Estimates, from a fitted model

# ML-estimated mean atomic volume [Å³]; ML-estimated Debye temperature θ_D [K]; ML-estimated thermal conductivity [W/(m K)]; ML-estimated nanoindentation hardness [GPa]; ML-estimated polycrystalline bulk modulus [GPa]
Sr<sub>2</sub>Mn<sub>2</sub>Ga<sub>2</sub>O: 20.6, 276, 1.9, 4.31, 59
CaMn<sub>3</sub>Rh<sub>4</sub>O<sub>12</sub>: 10.15, 504, 5.0, 12.9, 211
Al3Sb3Te3HCl13: 29.9, 140, 0.63, 0.90, 11.2
Sc<sub>3</sub>BTe<sub>3</sub>O<sub>3</sub>: 20.3, 249, 2.9, 4.74, 44.6
H5SnC4SSe3F3: 15.56, 180, 1.1, 1.36, 11.4
LuCu3.4Pd0.6Co: 14.23, 292, 32, 5.8, 135
SmZrBrO<sub>3</sub>: 16.82, 336, 2.4, 5.2, 86
La<sub>8</sub>Bi<sub>2</sub>O<sub>15</sub>: 17.15, 332, 1.6, 5.9, 111
SrCaAlF<sub>7</sub>: 13.19, 428, 2.0, 3.26, 69
LaGa<sub>3</sub>: 21.6, 287, 22, 2.59, 67
Cr<sub>5</sub>Ga<sub>6</sub>: 14.31, 375, 3.7, 4.88, 110
K<sub>3</sub>Mo<sub>2</sub>I<sub>9</sub>: 38.2, 117, 0.69, 0.76, 14.0
CrP5H9PbNO2: 13.26, 263, 1.4, 1.90, 19.1
BaGa<sub>2</sub>Fe<sub>2</sub>S<sub>7</sub>: 22.5, 264, 1.4, 3.02, 42.5
PtSnSe: 20.5, 276, 4.3, 6.4, 136
In6H6O3Cs2F4: 17.61, 186, 1.1, 2.12, 20.2